Estimates, from a fitted model

Columns: ML-estimated band gap [eV]; ML-estimated Debye temperature θ_D [K]; ML-estimated polycrystalline Young's modulus [GPa]
Ba<sub>0.95</sub>Sr<sub>0.05</sub>TiO<sub>3</sub> | 3.27 415 191
Cu<sub>2</sub>Si<sub>0.05</sub>Ge<sub>0.95</sub>Se<sub>3</sub> | 0.94 254 66
BOsSe | 1.08 314 195
K<sub>3</sub>Zn(BO<sub>2</sub>)<sub>5</sub> | 4.22 378 53
MgGa0.02Al1.98Se4 [R-3m] | 2.99 253 53
AgCd<sub>2</sub>InS<sub>4</sub> | 1.87 209 44.8
Sr<sub>2</sub>Ca<sub>2</sub>B<sub>4</sub>O<sub>10</sub> | 6.26 460 99
K<sub>2</sub>Nd<sub>1.5</sub>Lu<sub>0.5</sub>Ti<sub>3</sub>O<sub>10</sub> | 3.36 496 180
Ce<sub>2</sub>S<sub>2.7</sub>Se<sub>0.3</sub> | 1.84 276 87
FeGe<sub>0.94</sub>Sn<sub>0.06</sub>O<sub>3</sub> | 2.45 470 135
La<sub>0.15</sub>Ce<sub>1.85</sub>S<sub>3</sub> | 1.50 289 88
Ag<sub>1.9</sub>Na<sub>0.1</sub>In<sub>2</sub>SiSe<sub>6</sub> [Cc] | 1.76 181 40.1
CaDyAgTe<sub>3</sub> | 1.41 184 52
Al<sub>0.4</sub>In<sub>0.6</sub>GaSe<sub>3</sub> | 2.37 223 51
Ca(ScO<sub>3</sub>)<sub>2</sub> | 4.65 596 171
Sn<sub>4</sub>SeBr<sub>6</sub> | 2.47 140 23.9